Estimates, from a fitted model

# ML-estimated static dielectric constant; ML-estimated bulk modulus B [GPa]; ML-estimated mean atomic volume [Å³]
gallium indium nitride Ga0.89In0.11N = 10.3 180 11.89
MnMg(GeO3)2 = 9.2 120 11.41
strontium gadolinium nickel oxide SrGd2NiO5 (No. 62) = 21.6 130 13.43
aluminum gallium nitride Al0.8Ga0.2N = 9.2 200 10.63
sodium vanadium bismuth oxide NaV2BiO6 = 34.0 90 12.12
scandium gallium oxide ScGaO3 = 14.6 200 10.99
strontium scandium tungsten oxide Sr3Sc2WO9 = 32.6 150 13.00
Sr3Mo2N6 = 16.2 90 16.29
Tm3B5Te12 = 14.7 35 26.4
GdCu4B3O10 = 9.0 100 10.69
barium lutetium cobalt oxide Ba3LuCo3O9 = 17.0 110 13.99
barium zirconium chromium oxide BaZr0.998Cr0.002O3 = 48.3 160 14.69
lithium scandium fluoride LiScF4 = 7.9 75 11.19
Na3O12P3Tl2 = 9.7 64 12.55
AgCd2AsO4 = 11.3 73 14.80
Cd(NbO3)2 = 25.4 150 12.17